Estimates from a network trained on simulations for possibly hypothetical materials (not calculations)

amorphous Al53Sc34Zr13 oxynitride with 47% N was studied in ML-DFT-r2SCAN (remark: a learned potential made the glass), where its ε_s equals 16.4.